| Compound | Symmetry | System | Functional | Remark | Result |
|---|---|---|---|---|---|
| tetragonal HfSiO4 | I4_1/a | interstitial F | an ML model of the study of a defect (r2SCAN, against HSE06's band edges) | further charges may be stable | defect's formation energy in mid-gap, under the growth that favours it 3.34 eV |
| orthorhombic C3H9NO3S | P2_12_12_1 | C on the N site, under the most favorable growth conditions for the defect | ML-r2SCAN with HSE06 band edges | further charges may be stable | formation energy with Fermi level in mid gap 1.78 eV |
| triclinic La4Zr3O12 | P1 | N atom occupying an O lattice site, under the most favorable growth conditions for the defect | ML-r2SCAN with HSE06 band edges | further charges may be stable | formation energy with Fermi level in mid gap 1.14 eV |
| monoclinic BiAuSe2 | P2/m | Bi self-interstitial, under the most favorable growth conditions for the defect | ML-r2SCAN with HSE06 band edges | further charges may be stable | formation energy with Fermi level in mid gap 1.08 eV |
| ScInO3 | R-3 | Mn on O's site, in the growth that favours it most | ML-r2SCAN with HSE06 band edges | further charges may be stable | formation energy with Fermi level in mid gap 2.67 eV |
| orthorhombic SrHfO3 | Pnma | Br atom occupying an O lattice site, under the most favorable growth conditions for the defect | ML-r2SCAN with HSE06 band edges | further charges may be stable | formation energy with Fermi level in mid gap 1.24 eV |
| monoclinic Zr5Ti7O24 | Pc | Ta atom occupying a Ti lattice site | an ML model of the study of a defect (r2SCAN, against HSE06's band edges, with one trapped carrier's self-interaction removed) | further charges may be stable | defect's formation energy in mid-gap, under the growth that favours it -1.23 eV |
| rhombohedral NaLaS2 | R-3m | Br atom occupying a S lattice site | an ML model of the study of a defect (r2SCAN+rVV10, against HSE06's band edges, with one trapped carrier's self-interaction removed) | further charges may be stable | defect's formation energy in mid-gap, under the growth that favours it -0.63 eV |
| monoclinic MgV2O6 | Cc | interstitial H, under the most favorable growth conditions for the defect | ML-r2SCAN with HSE06 band edges | further charges may be stable | formation energy with Fermi level in mid gap -0.39 eV |
| orthorhombic Na3Be4Zn3CuP6 | Imm2 | P on the Zn site, under the most favorable growth conditions for the defect | ML-r2SCAN with HSE06 band edges | further charges may be stable | formation energy with Fermi level in mid gap 2.10 eV |
| monoclinic ZnIr2S4 | C2/m | Si atom occupying a S lattice site | an ML model of the study of a defect (r2SCAN+rVV10, against HSE06's band edges) | further charges may be stable | defect's formation energy in mid-gap, under the growth that favours it 2.64 eV |
| ScVO4 | Cmcm | V vacancy, in the growth that favours it most | ML-r2SCAN with HSE06 band edges | further charges may be stable | formation energy with Fermi level in mid gap 5.99 eV |
| orthorhombic Zr3N4 | - | interstitial Na | an ML model of the study of a defect (r2SCAN, against HSE06's band edges) | further charges may be stable | defect's formation energy in mid-gap, under the growth that favours it 3.36 eV |
| cubic AlAs | F-43m | O atom occupying an As lattice site, under the most favorable growth conditions for the defect | ML-r2SCAN with HSE06 band edges | further charges may be stable | formation energy with Fermi level in mid gap 3.17 eV |
| triclinic Al3CrInGa2S10 | P-1 | S on the Al site, under the most favorable growth conditions for the defect | ML-r2SCAN with HSE06 band edges | further charges may be stable | formation energy with Fermi level in mid gap 1.61 eV |
| hexagonal GaP | P6_3mc | Si atom occupying a P lattice site, under the most favorable growth conditions for the defect | ML-r2SCAN with HSE06 band edges | further charges may be stable | formation energy with Fermi level in mid gap 0.33 eV |
| rhombohedral Be5CN2 | R-3m | interstitial H | an ML model of the study of a defect (r2SCAN, against HSE06's band edges) | further charges may be stable | defect's formation energy in mid-gap, under the growth that favours it 2.45 eV |
| triclinic CaSi2O5 | - | Si self-interstitial, under the most favorable growth conditions for the defect | ML-r2SCAN with HSE06 band edges | further charges may be stable | formation energy with Fermi level in mid gap 5.43 eV |
| Ga4GeO8 | C2/m | interstitial H, in the growth that favours it most | ML-r2SCAN with HSE06 band edges | further charges may be stable | formation energy with Fermi level in mid gap -0.10 eV |
| monoclinic GeP | C2/m | interstitial H | an ML model of the study of a defect (r2SCAN+rVV10, against HSE06's band edges) | further charges may be stable | defect's formation energy in mid-gap, under the growth that favours it 1.54 eV |
| MgBa3Te4 | Amm2 | Ba on Mg's site, in the growth that favours it most | ML-r2SCAN+rVV10 with HSE06 band edges | further charges may be stable | formation energy with Fermi level in mid gap 1.25 eV |
| triclinic As16Se21S3 | P-1 | interstitial H | an ML model of the study of a defect (r2SCAN+rVV10, against HSE06's band edges) | further charges may be stable | defect's formation energy in mid-gap, under the growth that favours it 1.06 eV |
| Ra3ZnMoWO9 | R-3c | Ra vacancy, in the growth that favours it most | ML-r2SCAN with HSE06 band edges | further charges may be stable | formation energy with Fermi level in mid gap 1.29 eV |
| Na2Sn3As3 | C2/m | Te on As's site, in the growth that favours it most | ML-r2SCAN with HSE06 band edges | further charges may be stable | formation energy with Fermi level in mid gap 0.94 eV |